Estimates, from a fitted model

Columns: ML-estimated Young modulus [GPa]; ML-estimated bulk modulus [GPa]; ML-estimated atomic volume Ω [Å³]
Sn$_3$Ti$_2$Hf$_4$C$_3$ = 217 161 16.30
Ti$_{0.2}$Nb$_{0.8}$C$_{0.97}$ = 496 290 10.89
AlSiRu = 255 179 13.61
NdGa3.75Fe8.25 = 160 120 14.07
GaHfZrN = 252 181 15.41
HfC$_{0.882}$N$_{0.098}$ = 454 247 12.61
cubic Sr$_8$Ga$_{6.7}$Si$_{39.3}$ [Pm$\bar{3}$n] = 110 79 20.0
Cs$_{1.4}$Rb$_{0.6}$ = 2.03 2.16 105.1
Hf$_{0.9}$Zr$_{0.1}$Si$_4$C$_4$N = 297 189 11.44
Co$_9$AlLa$_2$ = 107 112 14.89
Pt$_{0.7}$Fe$_{0.3}$ = 240 246 14.34
In$_{0.96}$Cd$_{0.04}$ = 20.5 41.7 26.0
AsRbS2 = 18.9 14.4 29.3
Ti$_{0.66}$Nb$_{0.34}$C = 496 261 10.64
NiV = 216 187 12.13
Ti0.8Ni1.2 = 124 161 12.93
Fe$_4$Tm$_6$P$_4$O$_{23}$ = 152 135 11.75
CdH$_4$Pb$_2$Br$_2$O$_4$ = 35.9 31.3 15.79
HfV$_{1.2}$P$_{0.8}$O$_7$ = 105 72 15.39
Ga3Ge2 = 84 65 20.3
Hg$_5$Ru$_2$ = 89 94 19.93
Rb$_{0.05}$Ti$_{0.95}$O$_2$ = 205 169 11.53
hexagonal Hf$_{0.82}$Nb$_{0.18}$Fe$_2$ [P6$_3$/mmc] = 220 181 14.14
Pr$_2$Ge$_2$O$_7$ = 140 126 13.55